Approximate values from a learned model for possibly hypothetical materials:

Task: estimate the ML-DFT-r2SCAN result for Mg₃WAl₄ (I4/mmm, tetragonal).
Answer: plasmonic quality −ε1/ε2 at 633 nm 0.05

Task: estimate the ML-r2SCAN+rVV10 result for HgTeCl₆ (C2/c, monoclinic).
Answer: estimated band gap with spin-orbit coupling 2.65 eV